Output of a DFT surrogate for materials that may not exist (not calculations)

Task: estimate the ML-r2SCAN result for amorphous Co75Zr17B8 (remark: a learned potential made the glass).
Answer: formation energy -0.03 eV/atom

Q: What does ML-r2SCAN+rVV10 give for amorphous Te$_{22.5}$Hf$_{6.1}$W$_{3.5}$O$_{67.8}$ (remark: a learned potential made the glass)?
A: The formation energy is -1.73 eV/atom.

Task: estimate the ML-r2SCAN+rVV10 result for amorphous Si$_{25.8}$Li$_{6.4}$B$_{5.2}$O$_{62.6}$ (remark: a learned potential made the glass).
Answer: formation energy -2.85 eV/atom

Q: What does ML-r2SCAN+rVV10 give for amorphous Sr$_{30.4}$Al$_{15.7}$O$_{53.9}$ (remark: a learned potential made the glass)?
A: The formation energy is -3.18 eV/atom.

Task: estimate the ML-r2SCAN+rVV10 result for amorphous Li11Te89 (remark: a learned potential made the glass).
Answer: formation energy 0.01 eV/atom

Task: estimate the ML-r2SCAN+rVV10 result for amorphous BC (atomic ratio B:C = 79:21, mass density 2.101 g cm⁻³) (remark: a learned potential made the glass).
Answer: formation energy 0.32 eV/atom

Task: estimate the ML-r2SCAN+rVV10 result for amorphous Te$_{27.6}$La$_{6.9}$O$_{65.5}$ (remark: a learned potential made the glass).
Answer: formation energy -1.62 eV/atom

Q: What does ML-r2SCAN give for amorphous Ta45Nb40Mo15 (remark: a learned potential made the glass)?
A: The formation energy is 0.17 eV/atom.

Q: What does ML-r2SCAN+rVV10 give for amorphous Fe63Ba37 oxide (remark: a learned potential made the glass)?
A: The formation energy is -2.44 eV/atom.

Q: What does ML-r2SCAN+rVV10 give for amorphous Ta$_{21.1}$Ge$_{5.2}$Bi$_{4.3}$O$_{69.5}$ (remark: a learned potential made the glass)?
A: The formation energy is -2.65 eV/atom.

Q: What does ML-r2SCAN give for amorphous CoFeP (atomic ratio Co:Fe:P = 68:19:13) (remark: a learned potential made the glass)?
A: The formation energy is -0.05 eV/atom.

Task: estimate the ML-r2SCAN+rVV10 result for amorphous B–La–O–N (40.5 at.% B, 5 at.% La, 27.3 at.% O and 27.3 at.% N) (remark: a learned potential made the glass).
Answer: formation energy -1.81 eV/atom

Q: What does ML-r2SCAN+rVV10 give for amorphous Si62Sr24Al14 oxide (remark: a learned potential made the glass)?
A: The formation energy is -3.13 eV/atom.

Q: What does ML-r2SCAN+rVV10 give for amorphous CoSiH (atomic ratio Co:Si:H = 26:44:30, mass density 2.081 g cm⁻³) (remark: a learned potential made the glass)?
A: The formation energy is 0.01 eV/atom.

Q: What does ML-r2SCAN+rVV10 give for amorphous Si–Al–O–N (30.3 at.% Si, 12.4 at.% Al, 13.8 at.% O and 43.6 at.% N) (remark: a learned potential made the glass)?
A: The formation energy is -1.55 eV/atom.

Q: What does ML-r2SCAN+rVV10 give for amorphous Co80Zr16Ta4 oxide (remark: a learned potential made the glass)?
A: The formation energy is -2.12 eV/atom.

Q: What does ML-r2SCAN+rVV10 give for amorphous Hf–Zr–O–N (24.5 at.% Hf, 15.7 at.% Zr, 18.5 at.% O and 41.3 at.% N) (remark: a learned potential made the glass)?
A: The formation energy is -2.34 eV/atom.

Q: What does ML-r2SCAN give for amorphous Fe63Si29Ge8 (remark: a learned potential made the glass)?
A: The formation energy is -0.05 eV/atom.

Task: estimate the ML-r2SCAN+rVV10 result for amorphous Ge20Hf44La36 (remark: a learned potential made the glass).
Answer: formation energy -0.23 eV/atom

Task: estimate the ML-r2SCAN+rVV10 result for amorphous Lu76Ti14Co10 oxide (remark: a learned potential made the glass).
Answer: formation energy -3.53 eV/atom

Q: What does ML-r2SCAN+rVV10 give for amorphous SnGeSiTe (atomic ratio Sn:Ge:Si:Te = 12:12:16:60) (remark: a learned potential made the glass)?
A: The formation energy is -0.01 eV/atom.

Q: What does ML-r2SCAN+rVV10 give for amorphous P47Sn41Ir12 oxide (remark: a learned potential made the glass)?
A: The formation energy is -2.02 eV/atom.

Q: What does ML-r2SCAN give for amorphous ScZrN (atomic ratio Sc:Zr:N = 10:9:81) (remark: a learned potential made the glass)?
A: The formation energy is -0.96 eV/atom.

Q: What does ML-r2SCAN+rVV10 give for amorphous Ge33Sb27Se40 (remark: a learned potential made the glass)?
A: The formation energy is -0.05 eV/atom.